Properties predicted by machine learning for possibly hypothetical materials

Cr₃Zn (No. 129) was studied in ML-r²SCAN, where its electronic DOS g(EF) equals 0.201 per eV per atom.
Within ML-HSE, a Sr_Ag center in AgZn₂InS₄ (No. 31) (remark: further charges may be stable) is found to have a donor ionization energy (+/0) of 0.02 eV.